Machine-learning estimates for real and hypothetical materials (not first-principles results):

triclinic rubidium sodium uranium selenide RbNaUSe4 in P-1, #2 | ML-r2SCAN+rVV10 shifted to the HSE06 gap | direct absorption at 589 nm 15.4 per μm